Machine-learning estimates, not calculations

ML-estimated r²SCAN+rVV10 run on Ag(100) on Sc5Si3(10-10) finished: work of interfacial separation = 2.36 J m-2
ML-estimated r²SCAN+rVV10 run on RbTbSe2(0001) on SrMg2N2(0001) finished: work of interfacial separation = 0.25 J m-2